These calculated values have been blurred a little, so none is exact

With approximate HSE06, we obtain for the nearest-neighbour pair of a single W atom replacing Mo and F substituting for S in bulk 2H-MoS2 a binding energy associated with F_S(+1) + W_Mo(0) → F_S–W_Mo(+1) of -0.39 eV. Calculations on Mg on the Ga sublattice and one Te atom in place of a host As atom side by side in zinc-blende GaAs with approximate HSE06 yield a binding energy (positive if they attract) (Fermi level at the conduction band's bottom) of 0.59 eV. With approximate HSE06, we obtain for substitutional Al on the Hf sublattice paired with a N_O substitution in Hf0.5Zr0.5O2 in hafnia's polar orthorhombic form, with Hf and Zr in alternate (001) planes a transition level below conduction band (+1/-2) of 2.78 eV. With approximate HSE06, we obtain for gallium replacing a silicon atom next to a Ga_Si substitution in SiGe, ordered as zinc blende (the real alloy is random) a binding energy when E_F lies at the valence band's top of -0.26 eV. With approximate HSE06, we obtain for a nearest-neighbor pair of N at an O site and substitutional F on the O sublattice in rutile GeO2 (P42/mnm) a binding energy (attraction positive) for F_O(+1) + N_O(0) → F_O–N_O(+1) of 0.48 eV. With approximate HSE06, we obtain for the Mg_Zn-V_Zn complex in InGaZnO4 (P2/m) (an ordered alloy) (remark: the host may rearrange around Mg_Zn–v_Zn(0); the host may rearrange around v_Zn(0)) a binding energy in the neutral charge state of 0.03 eV. With approximate HSE06, we obtain for Mg at a site normally held by Hf as a nearest neighbour of a single Li interstitial in monoclinic HfO2 (P21/c) (remark: at or just beyond a band edge in HSE06) a transition level above valence band (-1/-2) of 5.4 eV. Calculations on the 1NN complex of the Si-on-Zr substitution with an interstitial O atom in monoclinic ZrO2 with approximate HSE06 yield a charge-neutral pair binding energy of 0.44 eV.